## ZnSiN<sub>2</sub>(010) (Pna2<sub>1</sub>) with a MgAg(110) (Pm-3m) overlayer
ML-r2SCAN+rVV10 with HSE06 band edges results
remark: this method failed a lab check
Φ<sub>Bn</sub>: 2.41 eV

## ZnCl<sub>2</sub>(010) (Pna2<sub>1</sub>) with an YSi<sub>2</sub>(001) (I4<sub>1</sub>/amd) overlayer
ML-r2SCAN+rVV10 with HSE06 band edges results
remark: this method failed a lab check
Φ<sub>Bn</sub>: 1.99 eV